In2Sn2O5 in R-3c, no. 167 was studied in ML-r²SCAN, where its predicted least direct gap slope with log volume equals 1.53 eV.